Quick answer: BaH₃K has a room-temperature ML-estimated high-frequency dielectric constant of 3.17.